Estimated by a model fitted to DFT

m-HfO2, 1NN complex of the B_Hf substitutional defect with the Sn-on-Hf substitution by estimated HSE06 -> association energy for B_Hf(+1) + Sn_Hf(0) → B_Hf–Sn_Hf(+1) 0.35 eV
wurtzite GaN, nearest-neighbour pair of Mn substituting for Ga and interstitial Cu by ML-estimated HSE06 -> Fermi-level-dependent binding energy at the valence band's top -0.65 eV